Learned estimates of DFT results for known or invented materials (not first-principles results).

Calculations on the tellurium vacancy in rhombohedral Sr₆CaZr(BTe₃)₆ (R3̄) with ML-DD-RSH-CAM (remark: further charges may be stable) yield a transition level below conduction band (0/-1) of 0.21 eV. Calculations on substitutional arsenic on the selenium site in monoclinic Ag₂Al₂TeSe₃ (C2) with ML-r²SCAN+rVV10 with HSE06 band edges (remark: further charges may be stable) yield a transition level below conduction band (0/-1) of 1.30 eV. With ML-r²SCAN with HSE06 band edges, we obtain for substitutional nitrogen on the sulfur site in orthorhombic NdPS (Pnma) (remark: further charges may be stable; 4f levels left out) a transition level below conduction band (0/-1) of 0.40 eV. Calculations on the oxygen vacancy in triclinic strontium metaphosphate (SrP₂O₆) (P1̄) with ML-HSE06 (remark: further charges may be stable) yield a transition level below conduction band (0/-1) of 1.34 eV. Calculations on Hf on Si's site in Cu2ZnSiSe4 (Pmn21) with ML-r²SCAN with HSE06 band edges (remark: further charges may be stable) yield a transition level below conduction band (0/-1) of 0.01 eV. Calculations on the sulfur vacancy in triclinic Li₃Zn₉InFe₂Hg₃S₁₈ (P1) with ML-DD-RSH-CAM (remark: further charges may be stable) yield a transition level below conduction band (0/-1) of 0.49 eV. With ML-DD-RSH-CAM, we obtain for the oxygen vacancy in orthorhombic BaSr₂(CO₃)₂F₂ (Cmcm) (remark: further charges may be stable) a transition level below conduction band (0/-1) of 1.57 eV. With ML-r²SCAN+rVV10 with HSE06 band edges, we obtain for hydrogen at an interstitial site in monoclinic In₂MoO₄(TeO₃)₂ (P2₁/c) (remark: further charges may be stable) a transition level below conduction band (0/-1) of 0.29 eV. Calculations on substitutional lithium on the magnesium site in tetragonal SrMg₃SiN₄ (I4₁/a) with ML-r²SCAN with HSE06 band edges (remark: further charges may be stable) yield a transition level below conduction band (0/-1) of 3.07 eV. With ML-DD-RSH-CAM, we obtain for N on O's site in NbVO5 (Pnma) (remark: further charges may be stable) a transition level below conduction band (0/-1) of 2.07 eV. With ML-DD-RSH-CAM, we obtain for substitutional chromium on the indium site in tetragonal ordered In₀.₅Al₀.₅As (P4̄m2) (remark: further charges may be stable) a transition level below conduction band (0/-1) of 0.79 eV. Calculations on C on O's site in Na4GeO4 (P-1) with ML-HSE06 (remark: further charges may be stable) yield a transition level below conduction band (0/-1) of 0.80 eV. With ML-r²SCAN+rVV10 with HSE06 band edges, we obtain for the tungsten self-interstitial in triclinic Sr₅W₂N₇ (P1̄) (remark: further charges may be stable) a transition level below conduction band (0/-1) of 0.53 eV. Calculations on substitutional arsenic on the sulfur site in trigonal Ce₆TiSi₂S₁₄ (P3) with ML-r²SCAN with HSE06 band edges (remark: further charges may be stable) yield a transition level below conduction band (0/-1) of 1.07 eV. With ML-DD-RSH-CAM, we obtain for the oxygen vacancy in tetragonal NaSiBO₄ (I4̄) (remark: further charges may be stable) a transition level below conduction band (0/-1) of 1.48 eV. Calculations on the fluorine vacancy in hexagonal actinium fluoride (AcF₃) (P6₃/m) with ML-r²SCAN with HSE06 band edges (remark: further charges may be stable) yield a transition level below conduction band (0/-1) of 1.01 eV. With ML-r²SCAN with HSE06 band edges, we obtain for substitutional magnesium on the indium site in rhombohedral silver indium oxide (AgInO₂) (R3̄m) (remark: further charges may be stable) a transition level below conduction band (0/-1) of 1.38 eV. Calculations on substitutional iron on the magnesium site in monoclinic Mg₆Sb₂AsP (P2₁/c) with ML-r²SCAN+rVV10 with HSE06 band edges (remark: further charges may be stable) yield a transition level below conduction band (0/-1) of 0.18 eV. Calculations on substitutional magnesium on the gallium site in tetragonal SrGaAlS₄ (P4/nbm) with ML-HSE06 (remark: further charges may be stable) yield a transition level below conduction band (0/-1) of 3.04 eV. With ML-HSE06, we obtain for substitutional nickel on the germanium site in tetragonal ordered Ge₀.₂₅Si₀.₇₅ (P4̄m2) (remark: further charges may be stable) a transition level below conduction band (0/-1) of 0.41 eV. Calculations on the aluminum vacancy in monoclinic Ba₂Sc₂(Al₂O₅)(AlO₃)₂ (C2/c) with ML-HSE06 (remark: further charges may be stable) yield a transition level below conduction band (0/-1) of 4.07 eV. With ML-r²SCAN with HSE06 band edges, we obtain for the carbon vacancy in monoclinic dibenzotetrathiafulvalene (C₁₄H₈S₄) (Cc) (remark: further charges may be stable) a transition level below conduction band (0/-1) of 0.75 eV. With ML-HSE06, we obtain for the phosphorus vacancy in tetragonal Be₂GeSnP₄ (I4̄) (remark: further charges may be stable) a transition level below conduction band (0/-1) of 0.46 eV. With ML-HSE06, we obtain for oxygen on the fluorine site in trigonal BiB₂O₄F (P3₂) (remark: further charges may be stable) a transition level below conduction band (0/-1) of 4.24 eV.